Machine-learning estimates for known or invented materials (not simulated directly).

Rb2SrPbCl6 (rubidium strontium lead chloride) in P21/c
functional: ML-r2SCAN+rVV10
hole effective mass mh*: 3.14 m_0

Al3Br4Cl9K2Pd in Cmce
functional: ML-r²SCAN
static εr: 5.22

AsCNb2 in P63/mmc, (10-12) surface plane
functional: ML-r2SCAN+rVV10
WF: 3.64 eV

AlAs0.125Sb0.875/Al0.1875Ga0.8125P interface, pseudomorphic on InAs(110)
functional: ML-HSE06 + spin-orbit coupling
remark: this method failed a lab check
valence band offset ΔEv (positive if lower in Al0.1875Ga0.8125P): 0.16 eV